None of the values below was calculated or measured; each is a machine-learned estimate of what the named method would yield. Some random noise has been added.

In the case of berlinite-type AlPO4(10-12) coated with Mo(110), with 7.4e14 atoms/cm² of B at the boundary (remark: this method failed a lab check: a work of adhesion's change between two substrates), the interfacial work of separation from estimated r2SCAN+rVV10 is about 0.8 J/m2.
With the estimated r2SCAN+rVV10 functional, the interfacial work of separation for Ni(111) on Bi2O3(-101) (bismite structure) with C impurities at 1.2e15 cm⁻² between them (remark: this method failed a lab check: a work of adhesion's change between two substrates) works out to 0.64 J/m².
At the estimated HSE06 level, the defect-pair binding energy for F at an interstitial site adjacent to Ta substituting for Cu in Cu2O (Pn-3m) (remark: all defects neutral) is about 2.7 eV.
At the estimated HSE06 level, the neutral-pair binding energy for an added Mo atom on top of the layer directly beside substitutional P on the Mo site in monolayer MoTe2 is 3.9 eV.
Applied to the Ca5Ge3/Si(110) heterointerface hosting the Zr_i defect (remark: an idealized interface), estimated r2SCAN gives the segregation energy (energy change on moving the dopant from inside the semiconductor to its most stable interface site) as -0.86 eV.
Estimated HSE06 puts the binding energy for O substituting for As and a single Sb atom replacing As in adjacent positions in the zinc-blende GaAs lattice (remark: all defects neutral) at 0.1 eV.
Our estimated HSE06 estimate of the binding energy (neutral pair relative to its separate neutral parts, positive if bound) for a single As atom replacing O in the first coordination shell of Cr on the In sublattice in In2O3 is 0.35 eV.
Going by estimated HSE06, the pairwise binding energy for B on the Zr sublattice as a nearest neighbour of the Cu interstitial in HfZrO4 (Pc) (remark: all defects neutral) should be 5.41 eV.
For the relaxed adhesion energy (work per area to split the interface, minimized over which surface keeps the impurity) for Ga(010)/molybdenum disilicide-type WSi2(001) with 6.5 atoms/nm² of H between film and substrate (remark: this method has passed no lab check, and failed one on pairs that react), the estimated r2SCAN+rVV10 value is about 2.4 J/m².
If estimated r2SCAN is used for the Ag(111)-on-tugarinovite-type MoO2(-101) interface carrying 1.2e15 Al atoms per square centimetre (remark: not checked against measurements), the resulting impurity-modified work of separation is 1.8 J/m2.
The estimated HSE06 data give the pair binding strength (energy by which the neutral pair lies below its separate neutral constituents) for Na on the Zn sublattice and substitutional Ni on the Zn site side by side in ZnSe (F-43m) as about 2.2 eV.
With estimated HSE06, the pair binding strength (energy by which the neutral pair lies below its separate neutral constituents) for the Fe interstitial with Zr occupying one Si site as its nearest neighbour in silicon is about 1.3 eV.
